* BaZnSn<sub>3</sub> [I4mm]: ML-r²SCAN formation energy per atom -0.39 eV/atom
* ZrSc<sub>3</sub>FePt<sub>2</sub> [P4/mmm]: ML-r²SCAN formation energy per atom -0.75 eV/atom
* TeH<sub>18</sub>C<sub>12</sub>O [P2/c]: ML-r²SCAN+rVV10 formation energy per atom -0.11 eV/atom
* Cd<sub>4</sub>Te<sub>3</sub>I<sub>2</sub> [I-4m2]: ML-r²SCAN formation energy per atom -0.58 eV/atom
* Ca2AgSi9 [R-3m]: ML-r²SCAN formation energy per atom -0.14 eV/atom
* La<sub>3</sub>RuGa [Pnma]: ML-r²SCAN formation energy per atom -0.47 eV/atom
* Cu<sub>5</sub>Si<sub>8</sub>Sn<sub>8</sub>Pd<sub>35</sub> [Pbcn]: ML-r²SCAN formation energy per atom -0.49 eV/atom
* MnScPd<sub>2</sub>Sn<sub>2</sub> [P-3m1]: ML-r²SCAN formation energy per atom -0.61 eV/atom
* Ba<sub>2</sub>SnBi<sub>2</sub> [Immm]: ML-r²SCAN+rVV10 formation energy per atom -0.85 eV/atom
* AlFe<sub>4</sub>O<sub>6</sub>N [F-43m]: ML-r²SCAN formation energy per atom -1.72 eV/atom
* Co15Ni3Pt2 [Imma]: ML-r²SCAN formation energy per atom -0.02 eV/atom
* MnTiV<sub>4</sub>O<sub>14</sub> [P6<sub>3</sub>mc]: ML-r²SCAN+U formation energy per atom -2.37 eV/atom
* Ba<sub>3</sub>Mo<sub>2</sub>O<sub>10</sub> [P1]: ML-r²SCAN+U formation energy per atom -2.52 eV/atom
* Ra<sub>3</sub>MnO<sub>4</sub> [Pmn2<sub>1</sub>]: ML-r²SCAN formation energy per atom -2.38 eV/atom
* MnFeZn<sub>4</sub> [P4/mmm]: ML-r²SCAN formation energy per atom -0.03 eV/atom
* Sm<sub>2</sub>Ga<sub>5</sub>Sn [Pbam]: ML-r²SCAN formation energy per atom -0.52 eV/atom